# Learned estimates of DFT results for materials that may not exist (not simulated directly)

Calculations on AlScMgS4 [P4_122] with ML-DFT-HSE06 yield a predicted band gap of 2.52 eV.